We used a machine-learned model to estimate what the named method would give for every value below; these are not calculations or measurements. Some random noise has been added.

Applied to a substitutional S atom at the junction of Ni2Ge and Si (110) (remark: an idealized interface), ML-r2SCAN gives the dopant segregation energy as -2.1 eV.
Estimated segregation energy per dopant atom for interstitial N where Ca5Ge3 (relaxed from COD 1525750) meets Si (110) (remark: an idealized interface) (ML-r2SCAN): -2.3 eV.
Within the ML-r2SCAN approximation, the interfacial segregation energy (energy at the preferred interface site, taking the semiconductor interior as zero) for interstitial vanadium at the plane of contact between Mo3Si (A15) and Si (110) (remark: an idealized interface) takes the value -2.97 eV.
ML-r2SCAN dopant segregation energy for the Sb-on-Si substitution at the interface that Si (001) forms with RhSb (remark: an idealized interface): -0.88 eV.
Here the bulk-to-interface transfer energy (dopant energy at the best interface site minus that in the semiconductor) for F at an interstitial site at the boundary between Ge (111) and a film of Pt (remark: an idealized interface) is given by ML-r2SCAN as -0.16 eV.
The entry for substitutional Se where TiAl3 (D022) meets Si (001) (remark: an idealized interface) records the ML-r2SCAN dopant segregation energy (positive if the dopant prefers the semiconductor interior to every interface site) as -1.8 eV.
Modelling the In-on-Si substitution at the boundary between Si (111) and a film of V3Sn (remark: an idealized interface) with ML-r2SCAN, one finds that the dopant segregation energy is -0.9 eV.
In the ML-r2SCAN description of an interstitial Al atom where amorphous Sc0.8Y0.2O1.5 meets Si (001) (remark: an idealized interface; a learned potential made the glass), the bulk-to-interface segregation energy is -2.9 eV.
Evaluating the segregation energy (dopant energy at the best interface site minus that inside the semiconductor) for one Ru atom in an interstitial position sitting between the TiAl film and the Si (111) surface (remark: an idealized interface) with ML-r2SCAN gives -2.3 eV.
Evaluating the interface segregation energy for the S_i defect at the plane of contact between GdSi2 and Ge (001) (remark: an idealized interface) with ML-r2SCAN gives -4.3 eV.
Question: For the O_i defect in the interfacial region of IrSn/Si (001) (remark: an idealized interface), what is the bulk-to-interface segregation energy in ML-r2SCAN? Answer: -0.8 eV.
Within ML-r2SCAN, the dopant segregation energy (best interface site relative to the semiconductor interior, negative if the interface is preferred) for substitutional Sb at the Ge (001) face beneath a layer of GdSi2 (remark: an idealized interface) comes to about -1.4 eV.
Within ML-r2SCAN, the energy of segregation (dopant at the optimal interface site minus dopant in the semiconductor) for a single Al interstitial in the interfacial region of Rh (fcc)/Si (111) (remark: an idealized interface) comes to -3.0 eV.
In this work, the segregation energy (final minus initial energy as the dopant leaves the semiconductor interior for the best interface site) for a single Ru interstitial at the plane of contact between Ag (fcc) and Ge (001) (remark: an idealized interface) at the ML-r2SCAN level is -1.7 eV.
For the segregation energy (best interface site versus semiconductor bulk, negative values favour pile-up) for the Fe interstitial at the junction of Ag3Sn and Si (001) (remark: an idealized interface), the ML-r2SCAN value is about -1.4 eV.
The interface segregation energy (referenced to the dopant inside the semiconductor, negative if the best interface site attracts it) that ML-r2SCAN assigns to the BaSi6/Si (001) interface with Zr at an interstitial site (remark: an idealized interface) is about -1.2 eV.
In ML-r2SCAN, the segregation energy (final minus initial energy as the dopant leaves the semiconductor interior for the best interface site) associated with a substitutional Sn atom located at the Ge (110)/ZrSi boundary (remark: an idealized interface) is -0.19 eV.
Result for interstitial Sc in the interfacial region of Mo3Si/Si (111) (remark: an idealized interface), ML-r2SCAN level, minimum segregation energy (interface minus semiconductor interior, at the most favourable site): about -1.6 eV.
